ML-r²SCAN shifted to the HSE06 gap gives GdCuOTe (P4/nmm) a birefringence at 589 nm of 0.099.
ML-r²SCAN+U shifted to the HSE06 gap gives the thallium vanadium mercury oxide Tl₄V₃Hg₂O₉ (Pmm2) a birefringence at 589 nm of 0.38.
ML-r²SCAN shifted to the HSE06 gap gives MgP₂O₆ (P2₁/c) a birefringence at 589 nm of 0.0208.
ML-r²SCAN shifted to the HSE06 gap predicts that the lithium yttrium chromium oxide LiYCr₂O₈ (I4/mcm) has a birefringence at 589 nm of 0.105.
ML-r²SCAN shifted to the HSE06 gap predicts that CsScSi₂O₆ (C2/c) has a birefringence at 589 nm of 0.034.
ML-r²SCAN+rVV10 shifted to the HSE06 gap gives CsKAgAs (P21/m) a birefringence at 589 nm of 0.97.
ML-r²SCAN+rVV10 shifted to the HSE06 gap predicts that Pb₅H₄NaClO₃S (P1̄) has a birefringence at 589 nm of 0.177.
ML-r²SCAN+rVV10 shifted to the HSE06 gap gives N8H11I3Ti (P-1) a birefringence at 589 nm of 0.35.
ML-r²SCAN shifted to the HSE06 gap predicts that SmYTeO₆ (P3̄1c) has a birefringence at 589 nm of 0.055.
ML-r²SCAN shifted to the HSE06 gap predicts that the neptunium cerium oxide NpCe₄O₁₀ (I4/m) has a birefringence at 589 nm of 0.0209.
ML-r²SCAN shifted to the HSE06 gap predicts that Rb₂PO₄(O₂) (Immm) has a birefringence at 589 nm of 0.224.
ML-r²SCAN shifted to the HSE06 gap + SOC gives CsNa₃Co₆H₁₂Cl₄ (P2₁/c) a birefringence at 589 nm of 0.107.
ML-r²SCAN+rVV10 shifted to the HSE06 gap gives Si2SnPbO2F10 (P-42c) a birefringence at 589 nm of 0.0111.
ML-r²SCAN+rVV10 shifted to the HSE06 gap gives InSBr (Pca2₁) a birefringence at 589 nm of 0.078.
ML-r²SCAN shifted to the HSE06 gap predicts that Rb3SiF7 (P4/mbm) has a birefringence at 589 nm of 0.0024.
ML-r²SCAN shifted to the HSE06 gap + SOC predicts that SiBr₂Cl₂ (P2₁/c) has a birefringence at 589 nm of 0.025.
ML-r²SCAN+rVV10 shifted to the HSE06 gap gives WNCl₃ (P2₁) a birefringence at 589 nm of 0.198.
ML-r²SCAN shifted to the HSE06 gap + SOC gives Rb3TlI4 (I4/mmm) a birefringence at 589 nm of 0.042.
ML-r²SCAN shifted to the HSE06 gap predicts that Rb2PuO4(O2) (Immm) has a birefringence at 589 nm of 0.32.
ML-r²SCAN shifted to the HSE06 gap gives the francium potassium neptunium oxide Fr₂KNp₂O₇ (P3̄1m) a birefringence at 589 nm of 0.053.
ML-r²SCAN+U shifted to the HSE06 gap predicts that La12Ti2In3TeRu3O26 (P3) has a birefringence at 589 nm of 0.30.
ML-r²SCAN+rVV10 shifted to the HSE06 gap predicts that Rb₄LiCe₂I₈Cl₉ (C2/m) has a birefringence at 589 nm of 0.88.
ML-r²SCAN+rVV10 shifted to the HSE06 gap predicts that V₃Pb₂Se₂IBr₈ (P3m1) has a birefringence at 589 nm of 0.25.
ML-r²SCAN+U shifted to the HSE06 gap gives Cs2HfNi3Mo4O18 (P1) a birefringence at 589 nm of 0.0247.